## glassy Zr0.8Hf0.11La0.09O1.96
ML-r²SCAN+rVV10 results
remark: a learned potential made the glass
density ρ: 6.03 g/cm3